| Compound | Theory | Interfacial energy per unit area (γ_int) [J/m2] |
|---|---|---|
| MgAg contact on GaN (000-1) | ML-r²SCAN | 1.21 |
| LaPd5 contact on 4H-SiC (000-1) | ML-r²SCAN | 0.57 |
| LaNi3 contact on AlN (10-10) | ML-r²SCAN | 1.34 |
| OsO2 contact on α-Ga2O3 (0001) | ML-r²SCAN | 0.84 |
| TiCr2 on SiGe(110) | ML-r²SCAN | 0.21 |
| Ca5Ge3 on SiGe(001) | ML-r²SCAN | 0.18 |
| Zr2Rh contact on CdTe (110) | ML-r²SCAN | 0.21 |
| YGe on AlGaSb2(110) | ML-r²SCAN | 0.19 |
| TiPdGe contact on AlGaN2 (000-1) | ML-r²SCAN | 0.01 |
| Al on diamond(001) | ML-r²SCAN | 3.42 |
| YZn12 contact on CdTe (001) | ML-r²SCAN | 0.49 |
| Hf5Si3 contact on Si (111), with segregated Pt | ML-r²SCAN | 0.37 |
| Ti3Ga contact on Ge (110) | ML-r²SCAN | 0.12 |
| RuSb contact on InGaP2 (001) | ML-r²SCAN | 0.57 |
| Pd3Sn contact on GaP (001) | ML-r²SCAN | 0.69 |
| Ta2Ni contact on AlGaN2 (0001) | ML-r²SCAN | 0.93 |
| Ti5Sn3 contact on ZnTe (001) | ML-r²SCAN | 0.43 |
| Yb contact on AlGaSb2 (110) | ML-r²SCAN | -2.08 |
| ErPt3 on ZnTe(001) | ML-r²SCAN | 0.52 |
| NbCrN on diamond(110) | ML-r²SCAN | 3.42 |
| LaPb3 contact on InAs (001) | ML-r²SCAN | -0.15 |
| Rh3Te2 contact on 4H-SiC (0001) | ML-r²SCAN | 0.70 |
| PtSb contact on InAlP2 (110) | ML-r²SCAN | 0.51 |
| FeSn contact on AlN (000-1) | ML-r²SCAN | 2.41 |